Estimated by a model fitted to DFT

{"formula": "cubic Sc2O3", "sg": "Ia-3", "case": "V_Sc-Li_i complex", "xc": "ML-HSE06", "remark": "shallow levels aren't counted", "ε(+1/-2) referenced to the valence band edge [eV]": 1.43}
{"formula": "monoclinic HfO2", "case": "Ba on Hf's site next to interstitial C", "xc": "ML-HSE06", "remark": "shallow levels aren't counted", "transition level above valence band (-1/-2) [eV]": 3.51}
{"formula": "4H-SiC", "case": "Be on C's site next to O on C's site", "xc": "ML-estimated HSE06", "remark": "shallow levels aren't counted", "transition level above valence band (+1/0) [eV]": 0.66}
{"formula": "α-quartz SiO2", "case": "Sn on the Si site next to a V_Si vacancy", "xc": "surrogate HSE06", "remark": "shallow levels aren't counted", "+1/0 thermodynamic level (from VBM) [eV]": 1.02}